Within ML-r²SCAN, MgPt8P2 (space group No. 12) is found to have a mean sound speed of 2.1 km/s.
Mg2Cd4Fe3Ag3S12 (space group Cmmm) was studied in ML-r²SCAN, where its mean sound speed equals 2.4 km/s.
Pd5Ag3Au4 (space group Pmm2) was studied in ML-r²SCAN, where its mean sound speed equals 2.0 km/s.
Within ML-r²SCAN, Sr2HfIrO6 (space group No. 225) is found to have a mean sound speed of 3.7 km/s.